# Output of a DFT surrogate

We ran ML-HSE06+SOC on the Ga0.5Al0.5As–Ga0.125Al0.875As heterointerface grown on InP(001) (remark: this method failed a lab check) and found that its valence band discontinuity ΔE_v (positive if higher in the first layer) is 0.22 eV.

When the Zn0.375Cd0.625S0.1875Se0.8125–Ga0.0625In0.9375P heterointerface grown on InAs(001) is calculated with ML-HSE06+SOC (remark: this method failed a lab check), the valence band discontinuity ΔE_v (positive if higher in the first layer) is -0.46 eV.

We ran ML-HSE06+SOC on the Al0.875Ga0.125As0.0625P0.9375–GaP0.9375As0.0625 heterointerface grown on Al0.25Ga0.75P(110) (remark: this method failed a lab check) and found that its valence band discontinuity ΔE_v (positive if higher in the first layer) is -0.50 eV.

When In0.4375Al0.3125Ga0.25As0.4375P0.5625/In0.125Al0.4375Ga0.4375P on In0.5625Ga0.4375P(110) is calculated with ML-HSE06+SOC (remark: this method failed a lab check), the valence band discontinuity ΔE_v (positive if higher in the first layer) is 0.20 eV.

When the Ga0.875In0.125P–GaP0.5As0.5 heterointerface grown on AlAs(110) is calculated with ML-HSE06+SOC (remark: this method failed a lab check), the valence band discontinuity ΔE_v (positive if higher in the first layer) is -0.20 eV.

We ran ML-HSE06+SOC on the Si0.46875Ge0.5Sn0.03125–Ge0.1875Si0.8125 heterointerface grown on Si(110) (remark: this method failed a lab check) and found that its valence band discontinuity ΔE_v (positive if higher in the first layer) is 0.46 eV.

When the InP–GaP0.125N0.875 heterointerface grown on GaAs(110) is calculated with ML-HSE06+SOC (remark: this method failed a lab check), the valence band discontinuity ΔE_v (positive if higher in the first layer) is 0.66 eV.

When GaSb/In0.25Al0.75As0.625Sb0.375 on GaSb(001) is calculated with ML-HSE06+SOC (remark: this method failed a lab check), the valence band discontinuity ΔE_v (positive if higher in the first layer) is 0.54 eV.

When In0.875Al0.125As/Al0.0625Ga0.9375As0.375Sb0.625 on InP(110) is calculated with ML-HSE06+SOC (remark: this method failed a lab check), the valence band discontinuity ΔE_v (positive if higher in the first layer) is -0.42 eV.

When the Ga0.9375Al0.0625As–Ge heterointerface grown on Ge(110) is calculated with ML-HSE06+SOC (remark: this method failed a lab check), the valence band discontinuity ΔE_v (positive if higher in the first layer) is -0.63 eV.

When the Al0.4375In0.5625P–In0.0625Al0.5625Ga0.375As0.4375Sb0.5625 heterointerface grown on InP(001) is calculated with ML-HSE06+SOC (remark: this method failed a lab check), the valence band discontinuity ΔE_v (positive if higher in the first layer) is -0.79 eV.

We ran ML-HSE06+SOC on the MgTe0.875Se0.125–Cd0.9375Hg0.0625S heterointerface grown on GaSb(001) (remark: this method failed a lab check) and found that its valence band discontinuity ΔE_v (positive if higher in the first layer) is 0.60 eV.